All results below come from a machine-learned surrogate that estimates what the named method would give; none is a calculation or measurement. Some random noise has been added.

For the Eb for neutral defects (isolated defects minus complex) for a complex of bismuth substituting for germanium and lanthanum substituting for germanium (Bi_{Ge}–La_{Ge}) in zinc blende SiGe (chemically ordered alloy), the ML-predicted DFT-HSE06 value is 1.0 eV.
Note that the ML-predicted DFT-HSE06 binding energy (positive if they attract) (between neutral defects) for phosphorus substituting for gallium paired with tin substituting for gallium in gallium nitride is 0.6 eV.
For one Cu atom in an interstitial position sitting between the ZrRh₃ film and the Ge(110) surface (remark: an idealized interface), we find the ML-predicted DFT-r2SCAN dopant segregation energy (best interface site relative to the semiconductor interior, negative if the interface is preferred) to be -1.98 eV.
The value we adopt for the ML-predicted r2SCAN+rVV10 impurity-modified work of separation of Rh(001) on Ti₂N(111) (anti-rutile type) with N at 0.61 monolayer coverage where the two meet (remark: this method has passed no lab check, and failed one on pairs that react) is 2.57 J m⁻².
The predicted bulk-to-interface transfer energy (dopant energy at the best interface site minus that in the semiconductor) for Se occupying one Ge site sitting between the Ni₃Sn₄ film and the Ge(110) surface (remark: an idealized interface), using ML-predicted DFT-r2SCAN, is -1.8 eV.
ML-predicted DFT-r2SCAN | the Ga₂O₃/Si(100) interface with an interstitial B atom (remark: an idealized interface; a learned potential made the glass) | best-site segregation energy | about -1.3 eV
The short answer is that the ML-predicted DFT-r2SCAN film-substrate work of separation (including relaxation, with the impurity remaining on the surface where it is more stable) for the interface between AgMg(110) and LaScO₃(100) (orthorhombic perovskite type) containing 4.4 atoms/nm² of B (remark: not checked against measurements) is about 1.3 J m⁻².
The separation energy per unit area (after relaxation, impurity kept on the side that minimizes the energy) for a film of Rh(111) on TiO₂(101) (rutile structure) with B at 1/4 monolayer coverage at the interface (remark: not checked against measurements), according to ML-predicted DFT-r2SCAN, is about 1.20 J m⁻².
In the ML-predicted DFT-HSE06 description of the Pd-vacancy pair (PdLa–VAl) in rhombohedral LaAlO3 (#167), the Eb for neutral defects (positive if bound) is 0.2 eV.
Q: What is the ML-predicted r2SCAN+rVV10 relaxed interfacial work of separation for the interface between Pt(001) and Pd-terminated PdCoO₂(0001) (delafossite type) containing N at 6.1 atoms per nm² (remark: this method has passed no lab check, and failed one on pairs that react)? A: 3.47 J m⁻².
Going by ML-predicted r2SCAN+rVV10, the film-substrate work of separation (including relaxation, with the impurity remaining on the surface where it is more stable) for TaN(10-10) (tungsten carbide structure) covered first with N at 6.5 atoms per nm² and then with In(101) (remark: this method has passed no lab check, and failed one on pairs that react) should be 1.31 J m⁻².
For reference, the ML-predicted DFT-HSE06 pairing energy (neutral pair from neutral constituents, energy released on pairing) for the nitrogen interstitial next to a substitutional zinc atom in Si-I is 2.1 eV.
According to ML-predicted DFT-r2SCAN, the segregation energy for a single Zn interstitial at an interface site in the MoAl₅/Ge(111) stack (remark: an idealized interface) equals -2.03 eV.
ML-predicted DFT-r2SCAN | an extra vanadium atom between lattice sites at the junction of Cr₃Si and SiGe(100) (remark: an idealized interface) | interfacial segregation energy | -3.28 eV
The table lists the ML-predicted DFT-HSE06 pair binding energy for neutral defects (energy released on pairing) for a defect pair of an interstitial iron atom and an antimony substitutional on nitrogen in zinc-blende boron nitride as 0.8 eV.
For an interstitial Mo atom held at a complex of one vacancy and four As on adjoining lattice sites in diamond-cubic Ge (Fd-3m), the incremental binding energy (separate cluster and interstitial minus the combined complex, all neutral) expected from ML-predicted DFT-HSE06 is 1.81 eV.
Based on ML-predicted DFT-r2SCAN, the relaxed adhesion energy (work per area to split the interface, minimized over which surface keeps the impurity) for the Ir(111)-on-In₂O₃(0001) (corundum structure) interface carrying 1.0e15 atoms/cm² of Mg (remark: not checked against measurements) is estimated at 2.1 J m⁻².
